A fitted model's guesses for real and hypothetical materials (not simulated directly)

Q: What does ML-r2SCAN give for monoclinic SrSn(PO₄)₂ in P2/m?
A: The CBM effective mass is 0.64 m0.

Task: estimate the ML-r2SCAN result for Pm4Sb6Se15 in P-4m2.
Answer: r2SCAN high-frequency relative permittivity 13.8